Machine-learning estimates, not calculations

ML-hybrid DFT (HSE06) run on α-Al2O3 (R-3c, No. 167), Nb–La complex (Nb_Al–La_Al) finished: binding energy (positive if they attract) (La_Al(0) + Nb_Al(+1) → La_Al–Nb_Al(+1)) = 0.31 eV
estimated hybrid DFT (HSE06) run on zinc-blende ZnTe (F-43m, No. 216), Sr_i migration, 2+ charge state finished: migration barrier = 1.29 eV
ML-predicted hybrid DFT (HSE06) run on 4H-SiC (P63mc), C on Si's site next to Ni on C's site finished: binding energy (positive if they attract) (C_Si(0) + Ni_C(+1) → C_Si–Ni_C(+1)) = 2.23 eV
surrogate hybrid DFT (HSE06) run on zircon (ZrSiO4), Sn–Be complex (Sn_Zr–Be_Si) (remark: shallow levels aren't counted) finished: transition level above valence band (0/-1) = 1.44 eV
ML-hybrid DFT (HSE06) run on orthorhombic Si2N2O (Cmc21, No. 36), Na–Te complex (Na_i–Te_O) finished: binding energy (positive if they attract) (Te_O(0) + Na_i(+1) → Te_O–Na_i(+1)) = 0.43 eV
ML-hybrid DFT (HSE06) run on monoclinic ordered Hf0.5Zr0.5O2 (Pc, No. 7), C–B complex (C_O–B_Zr), chemically ordered alloy (remark: shallow levels aren't counted) finished: transition level above valence band (+3/+1) = 3.35 eV
ML-hybrid DFT (HSE06) run on quartz (SiO2) (P3221, No. 154), Si–P complex (Si_i–P_Si) finished: binding energy (positive if they attract) (Fermi level at the valence band's top) = -1.85 eV
ML-predicted DFT (r2SCAN) run on bulk 2H-WSe2 (P63/mmc, No. 194), Ga_i migration, 1+ charge state finished: migration barrier = 1.43 eV
ML-predicted hybrid DFT (HSE06) run on HfSiO4 (I41/amd), Sn on Hf's site next to W on Hf's site finished: binding energy (positive if they attract) (between neutral defects) = 0 eV
ML-DFT (r2SCAN) run on polar orthorhombic HfO2 (Pca21, No. 29), Si_i migration, 2- charge state finished: migration barrier = 0.93 eV
ML-hybrid DFT (HSE06) run on c-In2O3, vacancy–Mo complex (V_O–Mo_In) finished: binding energy (positive if they attract) (Mo_In(+2) + v_O(+2) → Mo_In–v_O(+4)) = -1.27 eV
ML-predicted hybrid DFT (HSE06) run on diamond cubic Si (Fd-3m, No. 227), O–In complex (O_Si–In_Si) (remark: shallow levels aren't counted) finished: transition level above valence band (+1/0) = 0.67 eV
estimated hybrid DFT (HSE06) run on diamond-cubic Ge (Fd-3m, No. 227), Mo–vacancy pair moving on the Ge sublattice, 2- charge state finished: migration barrier = 1.58 eV
estimated hybrid DFT (HSE06) run on rock-salt MgO (Fm-3m, No. 225), Lu_i migration, 3+ charge state finished: migration barrier = 3.5 eV
ML-predicted hybrid DFT (HSE06) run on zinc-blende GaP (F-43m), F on P's site next to Nb on Ga's site finished: binding energy (positive if they attract) (F_P(+2) + Nb_Ga(+1) → F_P–Nb_Ga(+3)) = -0.19 eV
surrogate hybrid DFT (HSE06) run on anatase TiO2 (I41/amd, No. 141), F–vacancy pair moving on the O sublattice, 1+ charge state finished: migration barrier = 2.44 eV
estimated hybrid DFT (HSE06) run on cubic Y2O3 (Ia-3), Cl on O's site next to Si on Y's site finished: binding energy (positive if they attract) (Cl_O(0) + Si_Y(-1) → Cl_O–Si_Y(-1)) = 1.54 eV
surrogate hybrid DFT (HSE06) run on hexagonal La2O3 (P-3m1), Hf on La's site next to interstitial K (remark: shallow levels aren't counted) finished: transition level above valence band (+2/0) = 4.78 eV
estimated hybrid DFT (HSE06) run on quartz-type GeO2, K–C complex (K_Ge–C_O) finished: binding energy (positive if they attract) (Fermi level at mid-gap) = 4.97 eV
estimated DFT (r2SCAN) run on WS2 (P63/mmc), In migration by the interstitial mechanism, bulk 2H, charge +3 finished: migration barrier = 1.34 eV
surrogate DFT (r2SCAN) run on ordered zinc-blende In0.5Ga0.5As (P-4m2, No. 115), Mn_i migration, 1+ charge state finished: migration barrier = 0.44 eV
ML-estimated hybrid DFT (HSE06) run on wurtzite GaN (P63mc, No. 186), Mo_i migration, 4+ charge state finished: migration barrier = 1.82 eV
ML-estimated hybrid DFT (HSE06) run on zinc-blende BN, Hf–Ge complex (Hf_B–Ge_B) finished: binding energy (positive if they attract) (Ge_B(+1) + Hf_B(-1) → Ge_B–Hf_B(0)) = 1.44 eV
ML-estimated hybrid DFT (HSE06) run on β-Ga2O3, Ga–Ga complex (Ga_i–Ga_i) (remark: shallow levels aren't counted) finished: transition level below conduction band (+2/0) = 0.16 eV